ML estimates for possibly hypothetical materials (not first-principles results).

Calculations on AuPt on amorphous SiO2 with ML-DFT (r2SCAN) (remark: a learned potential made the glass) yield a unrelaxed work of separation of 0.18 J/m². With ML-HSE06+D3, we obtain for the thallium copper vanadium selenide Tl2CuVSe4 [C2/c, #15] a formation energy of -0.56 eV/atom. Calculations on intermetallic Sc3Co7Au5 [Fm-3m, #225] with ML-DFT (r2SCAN) yield a bulk modulus of 141 GPa. Calculations on Co3Cr on a ZrO2 substrate with ML-DFT (r2SCAN) (remark: a learned potential made the glass; this method failed a lab check) yield an effective work function of 4.33 eV. With ML-r²SCAN+rVV10, we obtain for C2H6ClN3OS [P2_1/c, #14] an electron effective mass of 5.2 m_e. Calculations on NiTh4C4 [I4/mmm] with ML-r²SCAN, quasi-harmonic to first order yield a mean linear thermal expansion at 300 K by r2SCAN of 7.5 10⁻⁶/K. Calculations on the cesium palladium sulfide CsPd4S2 [Cmmm, #65] with ML-r²SCAN+D4 yield a shear modulus of 21.9 GPa. Calculations on an Au (001) coating on Ti-ended CaTiO3 (010) with ML-r²SCAN+rVV10 with HSE06 band edges yield an electron barrier of 0.86 eV. Calculations on the Ho2ScTiMn6Os2 (0001) surface [P3m1, #156] with ML-DFT (PBEsol) yield a surface energy of 2.31 J/m2. Calculations on PbW on a HfO2 substrate with ML-DFT (r2SCAN) (remark: a learned potential made the glass; this method failed a lab check) yield an effective work function of 4.18 eV. Calculations on the Mn2Fe2SiGe (30-32) surface [P-62m, #189] with ML-DFT (r2SCAN) yield a work function of 4.33 eV. With ML-r²SCAN with HSE06 band edges, we obtain for YS on diamond(110) (remark: this method failed a lab check) an electron barrier of 4.17 eV. Calculations on H_i in magnesium cadmium sulfide MgCd2S3 [Imm2, #44] (at the chemical potential limit most favorable to the defect) with ML-r²SCAN with HSE06 band edges (remark: further charges may be stable) yield a formation energy with Fermi level in mid gap of 1.37 eV. With ML-r²SCAN with hybrid band edges, we obtain for Ta0.8Zr0.2O2.4/MoS2 monolayer (remark: a learned potential made the glass; this method failed a lab check) an electron barrier of 1.21 eV. With ML-DFT (r2SCAN), we obtain for Rh and Al on each other's sites in intermetallic Rh3Al [Pm-3m, #221] (charge: 0) an energy to exchange two nearby atoms of 0.96 eV. Calculations on the a-SiO2/a-HfO2 interface with Ra–Zr oxide interlayer (cation ratio 50:50) with ML-DFT (r2SCAN) (remark: a learned potential made the glass; this method failed a lab check; the HfO2 is largely crystalline) yield a threshold shift of -0.739 V. With ML-r²SCAN+rVV10, we obtain for a Pb (001) coating on ZrN (110) (remark: this method failed a lab check) a work of separation of 1.71 J/m². Calculations on SrMnAsF [P4/nmm, #129] with ML-PBEsol+U yield a static dielectric constant of 14.0. With ML-DFT (r2SCAN), we obtain for the intermetallic Ti5NbPd4 (103) surface [P4/mmm, #123] a work function of 4.10 eV. Calculations on amorphous Si53N38H9 at 2.428 g/cm³ with ML-r²SCAN+rVV10 (remark: a learned potential made the glass) yield a formation energy of -0.59 eV/atom. With ML-r²SCAN+rVV10, we obtain for the mercury cadmium selenide HgCd2Se3 [Cc, #9] (300 K) an isotopically pure lattice thermal conductivity of 0.71 W/(m K). Calculations on MnCr4Cu18AgS24 [I4/mmm] with ML-DFT (r2SCAN) yield a plasma energy in r2SCAN of 1.45 eV. With ML-r²SCAN+rVV10, we obtain for melt-quenched amorphous Si0.67Y0.13Zr0.11B0.09OxNy (N/(N+O) = 0.28) (remark: a learned potential made the glass) a Young's modulus of 105 GPa. With ML-DFT (r2SCAN), we obtain for melt-quenched amorphous La2O3-Na2O-TiO2 (18.2 mol% TiO2 and 16.4 mol% Na2O, balance La2O3) (remark: a learned potential made the glass) a static dielectric constant of 23.4. With an ML model of the study of a defect (r²SCAN+rVV10, against HSE06's band edges), we obtain for Zn on In's site in In6AsP5 [P31m] (remark: further charges may be stable) a defect's formation energy in mid-gap, under the growth that favours it of 0.32 eV. Calculations on amorphous Si52Y41Ti7 oxynitride with 15% N with ML-DFT (r2SCAN) (remark: a learned potential made the glass) yield a predicted gap with tail states of 2.86 eV. Calculations on the PdBi2/PdS2 monolayer contact with ML-r²SCAN+rVV10 yield a unrelaxed work of separation of 0.39 J/m². With ML-DFT (r2SCAN), we obtain for the terbium dysprosium titanium carbide TbDyTiC [P4/mmm, #123] a plasma frequency of 2.37 eV. With ML-r²SCAN+rVV10, we obtain for Rb2GeBr6 [Fm-3m] a shear modulus of 9.2 GPa. Calculations on monolayer TiS3 on Pb(110) with ML-r²SCAN+rVV10 with HSE06 band edges (remark: this method failed a lab check) yield an electron barrier of 0.18 eV. Calculations on melt-quenched amorphous Al2O3-Y2O3-SiO2-B2O3 (27.4 mol% Y2O3, 23 mol% SiO2 and 2.7 mol% B2O3, balance Al2O3) with ML-r²SCAN+rVV10 (remark: a learned potential made the glass) yield a density of 3.73 g/cm³. Calculations on Si0.6Ga0.4O1.8/InGaAs2 with ML-r²SCAN with hybrid band edges, after melting in r²SCAN (remark: this method failed a lab check) yield an electron barrier of 2.85 eV.